Throughout this document, values are a machine-learned model's estimates of what the named functional would produce, not calculations or measurements. Some random noise has been added.

Estimated HSE06 puts the pair binding energy (energy of the isolated neutral defects minus that of the neutral pair) for the Ni_In substitutional defect and the B_Ga substitutional defect in adjacent positions in the InGaAs2 (P-4m2) lattice at -0.23 eV.
Here the relaxed interfacial work of separation for the Au(111)/TiO2-ended cubic perovskite-type SrTiO3(001) interface with O impurities at 6.6e14 cm⁻² (remark: not checked against measurements) is given by estimated r2SCAN as 0.8 J/m2.
If estimated HSE06 is used for the nearest-neighbour pair of Sb occupying one P site and substitutional Mo on the In site in InP (F-43m) (remark: all defects neutral), the resulting defect-defect binding energy is 0.00 eV.
For the Sn_Si substitutional defect at the buried interface of TiSi-covered SiGe(110) (remark: an idealized interface), the segregation energy (dopant energy at the best interface site minus that inside the semiconductor) at the estimated r2SCAN level of theory is -0.6 eV.
For the relaxed separation work of an interface holding B at 9.2 atoms per nm² between Ni(001) and SrO-ended SrTiO3(001) (cubic perovskite structure) (remark: not checked against measurements), estimated r2SCAN yields 2.2 J/m2.
If you need the sequential binding energy (energy with which the preformed neutral cluster holds one further neutral interstitial) for the defect in germanium made by adding one Ag atom in an interstitial position to the vacancy-dopant cluster P2V, estimated HSE06 gives 3.6 eV.
In estimated HSE06, the pairwise binding energy associated with one Nb atom in an interstitial position directly beside the Zr-on-Y substitution in bixbyite Y2O3 (remark: all defects neutral) is 0.5 eV.
For Br substituting for C directly beside Fe substituting for Si in 3C-SiC, we find the estimated HSE06 pair stabilization energy (energy saved by combining two neutral defects into a neutral complex) to be 2.95 eV.
Estimated r2SCAN+rVV10 | an overlayer of Pb(001) on Ti2N(111) (anti-rutile structure) with 13.5 Mg atoms per square nanometre at the buried interface (remark: this method has passed no lab check, and failed one on pairs that react) | interfacial work of separation (both surfaces relaxed, impurity retained by the one that binds it more strongly) | 1.22 J/m2
Modelling an extra Pd atom between lattice sites at the junction of RhGa and Si(111) (remark: an idealized interface) with estimated r2SCAN, one finds that the energy of segregation (dopant at the optimal interface site minus dopant in the semiconductor) is -1.3 eV.
The short answer is that the estimated HSE06 defect binding energy (pair and separate parts all uncharged, positive means bound) for the C interstitial immediately neighbouring Si at a site normally held by Zn in ZnTe is about 2.51 eV.
If estimated r2SCAN is used for the Au2Ga/Si(110) interface with Ru at an interstitial site (remark: an idealized interface), the resulting segregation energy per dopant atom is about -1.25 eV.
For diamond with one Ni atom in an interstitial position sitting right next to the Mo interstitial, estimated HSE06 gives the neutral-pair binding energy as about 3.8 eV.
In this work, the interstitial binding energy (relative to the existing neutral cluster and a distant neutral interstitial, positive if bound) for the Nb_i defect attached to a complex of one vacancy and one P on adjoining lattice sites in silicon at the estimated HSE06 level is 2.9 eV.
Our estimated r2SCAN estimate of the segregation energy per atom (most stable interface position minus a position inside the semiconductor) for the P-on-Si substitution at the Y3Ge5/Si(111) interface (remark: an idealized interface) is -0.1 eV.
Method: estimated r2SCAN+rVV10; property: work of separation (relaxed separated slabs minus the joined interface, per unit area, with the impurity on its preferred side); structure: Bi(0001) in contact with wurtzite-type AlN(10-10) across an interface containing Mg at a coverage of 0.83 ML (remark: this method failed its lab check); value: about 1.64 J/m2.
Q: What is the estimated r2SCAN impurity-modified work of separation for NiAl(110) on Si-ended Ti3SiC2(0001) (312 MAX structure) with 1.0e15 P atoms per square centimetre between them (remark: not checked against measurements)? A: 0.97 J/m2.
For the TiN(001)/pseudobrookite-type Ta3N5(110) boundary decorated with 9.8 atoms of S per square nanometre (remark: this method failed its lab check), estimated r2SCAN+rVV10 gives the work of separation as 1.0 J/m2.
